Surrogate-model predictions

{"compound": "wurtzite GaN", "system": "As_N-Fe_i pair", "method": "ML-predicted HSE06", "binding energy, neutral complex from neutral partners [eV]": 0.25}
{"compound": "HfZrO4", "space_group": "Pc", "system": "In replacing a Hf atom paired with Mg at a Zr site, an ordered alloy", "method": "estimated HSE06", "pair binding energy for a Fermi level at the host's own trapped hole's level [eV]": 0.78}